TaScFeO<sub>5</sub>(150) slab (space group #36); ML-r²SCAN+U; ionization potential (IP): 4.82 eV
Li4MgZn3N4 (space group P-43m), (110) surface; ML-DFT (r2SCAN); ionization potential (IP): 3.73 eV
Zn<sub>2</sub>BeS<sub>3</sub>(100) slab (space group #36); ML-r²SCAN+rVV10; ionization potential (IP): 6.70 eV
BeSc2Te4 (space group Pnma), (210) surface; ML-r²SCAN+rVV10; ionization potential (IP): 5.46 eV
CuSbTeS(210) slab (space group #62); ML-r²SCAN+rVV10; ionization potential (IP): 4.85 eV
Sc<sub>3</sub>GdO<sub>6</sub>(001) slab (space group #19); ML-r²SCAN+rVV10; ionization potential (IP): 6.04 eV
LiTeO<sub>3</sub>(111) slab (space group #2); ML-DFT (r2SCAN); ionization potential (IP): 6.79 eV
Na4Ga2O5 (space group P21/c), (10-2) surface; ML-DFT (r2SCAN); ionization potential (IP): 4.47 eV
La<sub>2</sub>CaO<sub>4</sub>(100) slab (space group #64); ML-DFT (r2SCAN); ionization potential (IP): 5.18 eV
potassium triniobate(100) slab (space group #11); ML-DFT (r2SCAN); ionization potential (IP): 5.68 eV
TiO2 (space group Pbcn), (110) surface; ML-DFT (r2SCAN); ionization potential (IP): 7.71 eV
SnBaN<sub>2</sub>(101) slab (space group #122); ML-DFT (r2SCAN); ionization potential (IP): 2.58 eV
Nb<sub>6</sub>MgO<sub>16</sub>(100) slab (space group #2); ML-DFT (r2SCAN); ionization potential (IP): 7.56 eV
Nd2TiO5 (space group Cmc21), (110) surface; ML-DFT (r2SCAN) (remark: 4f levels left out); ionization potential (IP): 5.70 eV
BrF5 (space group Pnma), (010) surface; ML-DFT (r2SCAN); ionization potential (IP): 9.72 eV
Cu<sub>3</sub>Sc<sub>3</sub>Sb<sub>4</sub>(310) slab (space group #220); ML-DFT (r2SCAN); ionization potential (IP): 4.44 eV